## Al$_7$BN$_8$ (Cm), europium incorporated on the aluminum sublattice (Eu$_{\mathrm{Al}}$)
ML-r²SCAN with HSE06 band edges results
remark: further charges may be stable
trap depth E$_c$ − E$_t$ (0/+1): 3.9 eV

## ZrSrF$_6$ (Cmme), fluorine-site vacancy (V$_{\mathrm{F}}$)
ML-hybrid DFT (HSE06) results
remark: further charges may be stable
trap depth E$_c$ − E$_t$ (0/+1): 1.4 eV

## Bi$_2$S$_3$O$_9$ (P2$_1$/c), palladium incorporated on the oxygen sublattice (Pd$_{\mathrm{O}}$)
ML-r²SCAN with HSE06 band edges results
remark: further charges may be stable
trap depth E$_c$ − E$_t$ (0/+1): 2.7 eV

## SnMg$_6$O$_8$ (Fm$\bar{3}$m), nitrogen incorporated on the oxygen sublattice (N$_{\mathrm{O}}$)
ML-r²SCAN with HSE06 band edges results
remark: further charges may be stable
trap depth E$_c$ − E$_t$ (0/+1): 4.3 eV

## InCd$_2$Sr$_3$Ba$_4$As$_7$ (C2), native arsenic interstitial (As$_{\mathrm{i}}$)
ML-r²SCAN+rVV10 with HSE06 band edges results
remark: further charges may be stable
trap depth E$_c$ − E$_t$ (0/+1): 0.7 eV

## Be2HgZnS4 (I-42m), Rh on Be's site
ML-hybrid DFT (HSE06) results
remark: further charges may be stable
trap depth E$_c$ − E$_t$ (0/+1): 2.0 eV

## GaAgS$_2$ (Pna2$_1$), magnesium incorporated on the gallium sublattice (Mg$_{\mathrm{Ga}}$)
ML-r²SCAN with HSE06 band edges results
remark: further charges may be stable
trap depth E$_c$ − E$_t$ (0/+1): 2.3 eV

## SrTe (P6$_3$mc), antimony incorporated on the tellurium sublattice (Sb$_{\mathrm{Te}}$)
ML-r²SCAN+rVV10 with HSE06 band edges results
remark: further charges may be stable
trap depth E$_c$ − E$_t$ (0/+1): 2.3 eV

## CsSbP$_2$O$_8$ (P$\bar{3}$), nitrogen incorporated on the oxygen sublattice (N$_{\mathrm{O}}$)
ML-hybrid DFT (HSE06) results
remark: further charges may be stable
trap depth E$_c$ − E$_t$ (0/+1): 4.7 eV

## Ra$_2$OTe (P4/nmm), tellurium-site vacancy (V$_{\mathrm{Te}}$)
ML-r²SCAN+rVV10 with HSE06 band edges results
remark: further charges may be stable
trap depth E$_c$ − E$_t$ (0/+1): 0.3 eV

## W$_2$Ag$_3$Na$_3$O$_6$F$_6$ (R$\bar{3}$), palladium incorporated on the tungsten sublattice (Pd$_{\mathrm{W}}$)
ML-r²SCAN with HSE06 band edges results
remark: further charges may be stable
trap depth E$_c$ − E$_t$ (0/+1): 3.5 eV

## Na2O (Fm-3m), P on O's site
ML-hybrid DFT (HSE06) results
remark: further charges may be stable
trap depth E$_c$ − E$_t$ (0/+1): 2.2 eV